Estimates, from a fitted model

ML-estimated band gap [eV]:
Cs₀.₃Rb₀.₇SnI₃: 1.5
CsErZnS₃: 3.3
EuSbS₃: 1.2
Na₂MnP₂H₂O₆: 5.1
Sr₃Sc₂Pd₂S₂O₅: 1.7
Li₂Ca₂Ge₂O₇: 5.5
Mo₀.₉₉Eu₀.₀₁S₂: 1.8
Rb3PW3O13: 3.3
Na₂Ga₂SiS₆: 3.6
GeFe₄S₈: 0.74
ZnW₃S₄: 1.3
Rb₃P: 0.9
In₁.₈₅Cu₀.₁₂Se₂.₈₈: 1.4
Ag2.91Cu0.09SBr: 1.1
MgPbSe3: 1.1
GeS₀.₈₄Se₀.₁₆: 1.5
Mn₀.₁₈W₀.₈₂S₂: 1.8
SiS1.8O0.2: 4.0
In0.05Al0.95Sb: 1.6
Cs₀.₆Rb₀.₄CeCdTe₃: 1.9
In2BP2.4As0.6O12: 5.1
Ba0.3Sr1.7ZnWO6: 3.6
SmLa₂ClO₄: 4.7
Li7HoZr3Zn3S14: 2.3